Values estimated by a neural network for possibly hypothetical materials (not simulated directly):

[ML-r2SCAN] a-CaO-SiO₂-TiO₂ (31 mol% SiO₂ and 18 mol% TiO₂, balance CaO) (remark: a learned potential made the glass): static dielectric constant = 11.6
[ML-r2SCAN] a-Si0.73Ba0.22P0.05O1.805 (remark: a learned potential made the glass): static dielectric constant = 6.59
[ML-r2SCAN] a-Ge7S43Se50 (remark: a learned potential made the glass): static dielectric constant = 6.22
[ML-r2SCAN] amorphous Si51Mo34Zr15 oxide (remark: a learned potential made the glass): static dielectric constant = 7.43